{"compound": "orthorhombic Be4Zn4SeO7", "space_group": "Pmc2_1", "method": "ML-r²SCAN", "distance to the next conduction band [eV]": 1.85}
{"compound": "SrO2", "space_group": "P63/mmc", "method": "ML-HSE06+D3", "magnetic moment [μB/atom]": 0.000}
{"compound": "Mg2Mn3NiP3S12F6", "space_group": "P21/c", "method": "ML-r2SCAN+U", "distance to the next conduction band of its spin [eV]": 0.01}
{"compound": "Li2In4Te7", "space_group": "C2", "method": "ML-r²SCAN", "volume [Å³/atom]": 34.8}
{"compound": "Ga2AlAsTe3", "space_group": "P1", "method": "ML-r²SCAN", "cohesive energy [eV/atom]": 3.16}
{"compound": "orthorhombic AuPtZn4", "space_group": "Pmma", "method": "ML-r²SCAN", "resistivity times mean free path [×10⁻¹⁶ Ω m²]": 11.0}
{"compound": "Pbca HfO2(010) on C2/c BiVO4(110)", "method": "ML-r2SCAN+rVV10", "interface dipole [eV]": 1.36}
{"compound": "Ni9PtSn2", "space_group": "P4/mmm", "method": "ML-r²SCAN", "reflectance (450 nm) [%]": 57.4}